| Formula | Space group | Functional | Electronic contribution to the dielectric constant |
|---|---|---|---|
| BaW₂TeO₉ | P2₁ | ML-HSE06 hybrid DFT | 3.94 |